Estimates from a network trained on simulations for real and hypothetical materials (not calculations):

Within ML-r²SCAN+rVV10, amorphous Sb35Si20As9Te36 (remark: a learned potential made the glass) is found to have a formation energy E$_f$ of 0.07 eV per atom.